{"formula": "AlCa2O3F", "sg": "No. 129", "xc": "ML-r²SCAN", "hole eff. mass [m_e]": 1.21}
{"formula": "Ca(SCN)2", "sg": "Cm", "xc": "ML-r2SCAN+rVV10", "hole eff. mass [m_e]": 1.94}
{"formula": "LiCs2AsBr6", "sg": "No. 225", "xc": "ML-r2SCAN+rVV10", "hole eff. mass [m_e]": 1.51}
{"formula": "Ga3PSe3", "sg": "No. 7", "xc": "ML-HSE06 with spin-orbit coupling where it matters, averaged at 300 K, over all directions", "average hole effective mass (HSE06) [m_e]": 0.77}
{"formula": "SnAg2GeBr6", "sg": "No. 146", "xc": "ML-r2SCAN+rVV10", "hole eff. mass [m_e]": 1.01}
{"formula": "AgSc2Ba3PO15", "sg": "No. 216", "xc": "ML-r2SCAN+rVV10", "hole eff. mass [m_e]": 3.7}
{"formula": "C14H16N2Se4", "sg": "C2/c", "xc": "ML-r2SCAN+rVV10", "hole eff. mass [m_e]": 3.9}
{"formula": "RbMgMnCl5", "sg": "C2/c", "xc": "ML-r2SCAN+U+rVV10", "hole eff. mass [m_e]": 6.1}
{"formula": "Ga2Si4O11", "sg": "No. 2", "xc": "ML-r²SCAN", "hole eff. mass [m_e]": 8.3}
{"formula": "Sr5N2S2", "sg": "No. 20", "xc": "ML-r2SCAN+rVV10", "hole eff. mass [m_e]": 2.57}
{"formula": "C20H20N2O8", "sg": "Fmmm", "xc": "ML-r2SCAN+rVV10", "hole eff. mass [m_e]": 5.8}
{"formula": "LaS2H", "sg": "No. 11", "xc": "ML-r²SCAN", "hole eff. mass [m_e]": 0.96}